Surrogate-model predictions for known or invented materials (not simulated directly):

crystal; space group; functional; position of the lowest plasmon resonance [eV]
Y-Ni-Al compound YNi2Al3; C2/m; ML-r²SCAN; 15.7